A fitted model's guesses for real and hypothetical materials:

[ML-r²SCAN] non-crystalline In–Se (13 at.% In and 87 at.% Se) (remark: a learned potential made the glass): static dielectric constant ε_0 = 12
[ML-r²SCAN] amorphous Si73B25P2 oxynitride with 23% N (remark: a learned potential made the glass): static dielectric constant ε_0 = 4.4
[ML-r²SCAN] amorphous C26H18Zr38Fe18 at 2.484 g/cm³ (remark: a learned potential made the glass): static dielectric constant ε_0 = 17
[ML-r²SCAN] non-crystalline Al–Ge–Se (23 at.% Al, 49 at.% Ge and 28 at.% Se) (remark: a learned potential made the glass): static dielectric constant ε_0 = 16
[ML-r²SCAN] non-crystalline Si-La-B-O-N (cation ratio Si:La:B = 77:15:8, N/(N+O) = 0.64) (remark: a learned potential made the glass): static dielectric constant ε_0 = 10
[ML-r²SCAN] non-crystalline Si-Hf-Al-O-N (cation ratio Si:Hf:Al = 43:42:15, N/(N+O) = 0.5) (remark: a learned potential made the glass): static dielectric constant ε_0 = 14
[ML-r²SCAN] non-crystalline ZrTaHfOx (Zr:Ta:Hf = 63:24:13) (remark: a learned potential made the glass): static dielectric constant ε_0 = 22
[ML-r²SCAN] amorphous Co49Si22Al22W7 oxide (remark: a learned potential made the glass): static dielectric constant ε_0 = 9
[ML-r²SCAN] non-crystalline Ge–As–Te (57 at.% Ge, 13 at.% As and 30 at.% Te) (remark: a learned potential made the glass): static dielectric constant ε_0 = 27
[ML-r²SCAN] amorphous Ni91La9 oxynitride with 49% N (remark: a learned potential made the glass): static dielectric constant ε_0 = 17
[ML-r²SCAN] amorphous Ga61In19Hf12Sn8 oxide (remark: a learned potential made the glass): static dielectric constant ε_0 = 14
[ML-r²SCAN] amorphous Ti64B36 oxide (remark: a learned potential made the glass): static dielectric constant ε_0 = 17
[ML-r²SCAN] amorphous Ti45Zr44Ta11 oxide (remark: a learned potential made the glass): static dielectric constant ε_0 = 26
[ML-r²SCAN] non-crystalline Ge–Sb–S (35 at.% Ge, 23 at.% Sb and 42 at.% S) (remark: a learned potential made the glass): static dielectric constant ε_0 = 21
[ML-r²SCAN] amorphous Zn66Hf34 oxide (remark: a learned potential made the glass): static dielectric constant ε_0 = 16
[ML-r²SCAN] non-crystalline Al-Si-O-N (cation ratio Al:Si = 51:49, N/(N+O) = 0.15) (remark: a learned potential made the glass): static dielectric constant ε_0 = 6.7
[ML-r²SCAN] non-crystalline ZnGeSiOx (Zn:Ge:Si = 64:25:11) (remark: a learned potential made the glass): static dielectric constant ε_0 = 10
[ML-r²SCAN] non-crystalline Si–Te–S (34 at.% Si, 36 at.% Te and 30 at.% S) (remark: a learned potential made the glass): static dielectric constant ε_0 = 7.4
[ML-r²SCAN] amorphous Zn63Ti17Hf15Sn5 oxide (remark: a learned potential made the glass): static dielectric constant ε_0 = 17
[ML-r²SCAN] non-crystalline boron yttrium oxide (Y/(B+Y) = 0.47) (remark: a learned potential made the glass): static dielectric constant ε_0 = 11
[ML-r²SCAN] non-crystalline Mn–Si (53 at.% Mn and 47 at.% Si, 2.637 g/cc) (remark: a learned potential made the glass): static dielectric constant ε_0 = 16
[ML-r²SCAN] non-crystalline SiZnAlOx (Si:Zn:Al = 74:14:12) (remark: a learned potential made the glass): static dielectric constant ε_0 = 4.9
[ML-r²SCAN] amorphous In62Sn26Ga12 oxide (remark: a learned potential made the glass): static dielectric constant ε_0 = 15
[ML-r²SCAN] amorphous Hf83Ti13Al4 oxide (remark: a learned potential made the glass): static dielectric constant ε_0 = 20